Estimated by a model fitted to DFT

rhombohedral LaAlO3 (space group R-3c), strontium dopant on a lanthanum site paired with a rhenium dopant on an aluminum site (Sr_La–Re_Al); surrogate HSE06 hybrid DFT; binding energy of the complex for neutral pair from neutral constituents (positive means attraction): 4.19 eV
tetragonal SrTiO3 (space group I4/mcm), diffusion of interstitial zirconium, q = +2; estimated r2SCAN meta-GGA; migration barrier: 1.79 eV
zinc-blende GaSb (space group F-43m), N on Sb's site next to interstitial C; ML-estimated HSE06 hybrid DFT; binding energy of the complex for N_Sb^0 + C_i^-2 → (N_Sb–C_i)^-2 (positive means attraction): 1.19 eV
rhombohedral LiTaO3 (space group R3c), diffusion of interstitial silver, q = 0; ML-HSE06 hybrid DFT; migration barrier: 1.28 eV
β-Ga2O3 (space group C2/m), diffusion of interstitial chromium, q = +2; surrogate r2SCAN meta-GGA; migration barrier: 0.66 eV
c-Si, copper interstitial paired with an arsenic substitutional (Cu_i–As_Si); ML-HSE06 hybrid DFT (remark: shallow levels aren't counted); ε(+2/+1) − E_v: 0.57 eV
beta-Si3N4 (space group P63/m), B on Si's site next to interstitial Cr; ML-HSE06 hybrid DFT; binding energy of the complex for neutral pair from neutral constituents (positive means attraction): 4.17 eV
alpha-Al2O3 (space group R-3c), nitrogen interstitial paired with the lithium interstitial (N_i–Li_i); ML-predicted HSE06 hybrid DFT; binding energy of the complex for Li_i^-1 + N_i^-1 → (Li_i–N_i)^-2 (positive means attraction): 0.63 eV
zincite (ZnO), lithium interstitial paired with a silicon dopant on a zinc site (Li_i–Si_Zn); ML-HSE06 hybrid DFT; binding energy of the complex for neutral pair from neutral constituents (positive means attraction): -1.03 eV
low quartz (SiO2), sodium dopant on a silicon site paired with a magnesium dopant on a silicon site (Na_Si–Mg_Si); ML-HSE06 hybrid DFT; binding energy of the complex for neutral pair from neutral constituents (positive means attraction): 4.11 eV
orthorhombic YF3 (space group Pnma), diffusion of interstitial copper, q = +2; ML-predicted HSE06 hybrid DFT; migration barrier: 1.59 eV
3C-SiC (space group F-43m), vacancy-mediated magnesium diffusion on the carbon sublattice, q = +2; estimated r2SCAN meta-GGA; migration barrier: 5.16 eV
wurtzite GaN (space group P6_3mc), tungsten dopant on a gallium site paired with a chlorine dopant on a nitrogen site (W_Ga–Cl_N); surrogate HSE06 hybrid DFT (remark: shallow levels aren't counted); ε(+4/+3) − E_v: 0.89 eV
monoclinic HfO2 (space group P21/c), As on Hf's site next to interstitial Cr; surrogate HSE06 hybrid DFT; binding energy of the complex for As_Hf^+1 + Cr_i^+3 → (As_Hf–Cr_i)^+4 (positive means attraction): -0.04 eV
zinc blende ZnSe, calcium dopant on a zinc site paired with a silver dopant on a zinc site (Ca_Zn–Ag_Zn); surrogate HSE06 hybrid DFT (remark: shallow levels aren't counted); E_c − ε(+1/0): 2.4 eV
InGaZnO4 (space group P2/m), silicon dopant on an indium site paired with a lithium dopant on a gallium site (Si_In–Li_Ga), ordered alloy; ML-HSE06 hybrid DFT (remark: shallow levels aren't counted); ε(0/-1) − E_v: 1 eV
bromellite (BeO), chromium interstitial paired with a beryllium vacancy defect (Cr_i–Vac_Be); surrogate HSE06 hybrid DFT (remark: shallow levels aren't counted); ε(-2/-4) − E_v: 9.5 eV
zinc blende InP, gallium dopant on a phosphorus site paired with an iron dopant on an indium site (Ga_P–Fe_In); surrogate HSE06 hybrid DFT; binding energy of the complex for Fe_In^0 + Ga_P^0 → (Fe_In–Ga_P)^0 (positive means attraction): 0.89 eV
HfSiO4 (space group I4_1/amd), tantalum dopant on a silicon site paired with a boron dopant on a silicon site (Ta_Si–B_Si); estimated HSE06 hybrid DFT (remark: shallow levels aren't counted); ε(+1/0) − E_v: 0.93 eV
ordered Hf0.5Zr0.5O2 (space group Pc), tungsten dopant on a hafnium site paired with a beryllium dopant on a hafnium site (W_Hf–Be_Hf), ordered alloy; estimated HSE06 hybrid DFT; binding energy of the complex for neutral pair from neutral constituents (positive means attraction): 5.09 eV
molybdenite (MoS2) (space group P6_3/mmc), sulfur vacancy defect paired with a nitrogen dopant on a sulfur site (Vac_S–N_S); surrogate HSE06 hybrid DFT (remark: shallow levels aren't counted); ε(-1/-2) − E_v: 1.03 eV
α-quartz GeO2 (space group P3_121), diffusion of interstitial manganese, q = 0; ML-predicted r2SCAN meta-GGA; migration barrier: 0.3 eV
B1 MgO, arsenic dopant on an oxygen site paired with an aluminum dopant on a magnesium site (As_O–Al_Mg); ML-HSE06 hybrid DFT; binding energy of the complex for neutral pair from neutral constituents (positive means attraction): 4.51 eV
hexagonal La2O3 (space group P-3m1), Ge on La's site next to In on La's site; estimated HSE06 hybrid DFT; binding energy of the complex for Ge_La^-3 + In_La^-2 → (Ge_La–In_La)^-5 (positive means attraction): -0.15 eV